None of the values below was calculated or measured; each is a machine-learned estimate of what the named method would yield. Some random noise has been added.

The dopant segregation energy (best interface site relative to the semiconductor interior, negative if the interface is preferred) for the Ni_i defect sitting between the amorphous Al2Ti2O7 film and the Si(001) surface (remark: an idealized interface; a learned potential made the glass), according to ML-predicted r2SCAN, is 0.0 eV.
Estimated trapping energy (energy released when the neutral cluster binds one more neutral interstitial) for a vacancy decorated with two N on adjacent substitutional sites in diamond cubic Si (Fd-3m) after capturing one Zr atom in an interstitial position (ML-predicted HSE06): 3.51 eV.
The ML-predicted HSE06 binding energy (isolated defects minus complex) for neutral defects for a nearest-neighbor Ni_i–Ti_i pair in cubic indium oxide is 1.15 eV.
Going by ML-predicted r2SCAN+rVV10, the work of separation for the interface between CuZn(110) and WSi2(001) containing 4.9 atoms of Cr per square nanometre (remark: this method has passed no lab check, and failed one on pairs that react) should be 3.0 J/m^2.
For a system consisting of Sb on C's site next to interstitial Ni in C (Fd-3m), the ML-predicted HSE06 complex binding energy (positive = bound) for neutral pair from neutral constituents is about 1.7 eV.
ML-predicted HSE06 | substitutional F on the Se site next to substitutional Mn on the W site (F(Se)–Mn(W)) in 2H-WSe₂ | Eb for neutral defects (> 0 is attractive) | 1.44 eV
At the ML-predicted r2SCAN level, the interfacial dopant segregation energy for the Al_i defect at the interface between Er5Si3 and SiGe(001) (remark: an idealized interface) is -2.99 eV.
In ML-predicted HSE06, the E_bind (neutral defects, energy cost of separating the pair) associated with Ca-site Y adjacent to Ca-site W in fluorite calcium fluoride is 0.4 eV.
ML-predicted r2SCAN | the CaAl2 (relaxed from COD 1010450)/Si(111) heterointerface hosting Se on a host lattice site (remark: an idealized interface) | segregation energy | about -2.2 eV
